Machine-learning estimates, not calculations

3C-SiC (space group F-43m), Al on Si's site next to Be on Si's site; ML-estimated DFT-HSE06 (remark: shallow levels aren't counted); (-2/-1) thermodynamic transition level above the valence band edge: 0.92 eV
Si, manganese interstitial defect neighboring hydrogen at a substitutional site (Mnᵢ–H_Si); ML-DFT-HSE06 (remark: shallow levels aren't counted); (-1/0) thermodynamic transition level above the valence band edge: 0.99 eV
corundum (Al₂O₃), molybdenum atom occupying an aluminum lattice site neighboring a germanium atom occupying an aluminum lattice site (Mo_Al–Ge_Al); ML-estimated DFT-HSE06 (remark: shallow levels aren't counted); (-1/+1) thermodynamic transition level above the valence band edge: 5.43 eV
monoclinic HfZrO₄ (space group #7), tantalum atom occupying a zirconium lattice site neighboring a silicon atom occupying a hafnium lattice site (Ta_Zr–Si_Hf), alloy with ordered site occupancy; ML-estimated DFT-HSE06 (remark: shallow levels aren't counted); (-3/-2) thermodynamic transition level above the valence band edge: 5.36 eV
α-quartz SiO2 (space group P3221), Mg on Si's site next to interstitial N; ML-estimated DFT-HSE06 (remark: shallow levels aren't counted); (-2/-1) thermodynamic transition level above the valence band edge: 5.62 eV
AlN, nitrogen vacancy neighboring a niobium atom occupying an aluminum lattice site (V_N–Nb_Al); estimated DFT-HSE06 (remark: shallow levels aren't counted); (+2/+3) thermodynamic transition level above the valence band edge: 1.85 eV
monoclinic InGaZnO₄ (space group #10), oxygen interstitial neighboring the zinc vacancy (Oᵢ–V_Zn), alloy with ordered site occupancy; estimated DFT-HSE06 (remark: shallow levels aren't counted); (0/+1) thermodynamic transition level above the valence band edge: 0.88 eV
o-HfO₂ (space group #29), tungsten atom occupying a hafnium lattice site neighboring a manganese atom occupying a hafnium lattice site (W_Hf–Mn_Hf); ML-estimated DFT-HSE06 (remark: shallow levels aren't counted); (-1/0) thermodynamic transition level above the valence band edge: 3.27 eV
GaN, copper atom occupying a gallium lattice site neighboring an aluminum atom occupying a gallium lattice site (Cu_Ga–Al_Ga); ML-estimated DFT-HSE06 (remark: shallow levels aren't counted); (-2/-1) thermodynamic transition level above the valence band edge: 1.75 eV
alpha-BeO, gallium atom occupying a beryllium lattice site neighboring a carbon atom occupying a beryllium lattice site (Ga_Be–C_Be); ML-estimated DFT-HSE06 (remark: shallow levels aren't counted); (-5/-3) thermodynamic transition level above the valence band edge: 9.11 eV
MgO, tin atom occupying a magnesium lattice site neighboring a magnesium-on-oxygen antisite defect (Sn_Mg–Mg_O); estimated DFT-HSE06 (remark: shallow levels aren't counted); (0/+1) thermodynamic transition level above the valence band edge: 3.9 eV
β-Ga₂O₃ (space group #12), iron atom occupying a gallium lattice site neighboring a copper atom occupying a gallium lattice site (Fe_Ga–Cu_Ga); ML-estimated DFT-HSE06 (remark: shallow levels aren't counted); (0/+1) thermodynamic transition level above the valence band edge: 0.76 eV
zircon-type HfSiO₄, vanadium interstitial defect neighboring a boron atom occupying a silicon lattice site; ML-DFT-HSE06 (remark: shallow levels aren't counted); (-3/-2) thermodynamic transition level above the valence band edge: 7.18 eV
bixbyite In2O3 (space group Ia-3), C on O's site next to interstitial Ni; estimated DFT-HSE06 (remark: shallow levels aren't counted); (+6/+7) thermodynamic transition level above the valence band edge: 0.52 eV
Ge, gallium at a substitutional site neighboring beryllium at a substitutional site (Ga_Ge–Be_Ge); surrogate DFT-HSE06 (remark: shallow levels aren't counted); (-3/-2) thermodynamic transition level above the valence band edge: 0.4 eV
β-Si3N4 (space group P63/m), Ga on N's site next to a vacancy of N; ML-estimated DFT-HSE06 (remark: shallow levels aren't counted); (-3/-2) thermodynamic transition level above the valence band edge: 5.2 eV
cassiterite (SnO₂), antimony atom occupying a tin lattice site neighboring a copper atom occupying a tin lattice site (Sb_Sn–Cu_Sn); estimated DFT-HSE06 (remark: shallow levels aren't counted); (+1/+2) thermodynamic transition level above the valence band edge: 0.05 eV
zinc-blende GaAs (space group F-43m), Br on As's site next to interstitial Cu; ML-estimated DFT-HSE06 (remark: shallow levels aren't counted); (-1/+1) thermodynamic transition level above the valence band edge: 1.35 eV
monoclinic ZrO2 (space group P21/c), Ca on Zr's site next to P on O's site; estimated DFT-HSE06 (remark: shallow levels aren't counted); (+1/+3) thermodynamic transition level above the valence band edge: 2.62 eV
AlAs, sodium interstitial defect neighboring the aluminum vacancy (Naᵢ–V_Al); ML-predicted DFT-HSE06 (remark: shallow levels aren't counted); (-2/-1) thermodynamic transition level above the valence band edge: 0.81 eV
hexagonal La2O3 (space group P-3m1), F on O's site next to Zr on La's site; estimated DFT-HSE06 (remark: shallow levels aren't counted); (-2/0) thermodynamic transition level above the valence band edge: 5.03 eV